Surrogate-model predictions

According to surrogate HSE06, Be on Al's site next to Mn on Al's site in alpha-Al2O3 (space group R-3c) (remark: shallow levels aren't counted) has a charge-state transition level (3+/2+) referenced to the VBM of 0.05 eV.